Compound & Method & Remark & Predicted band gap (tail states excluded) [eV] \\
\hline
Ge45Si13S42 glass & ML-HSE06 & a learned potential made the glass & 1.92 \\
amorphous As30Sb70 & ML-r2SCAN+D3 & a learned potential made the glass & 1.05 \\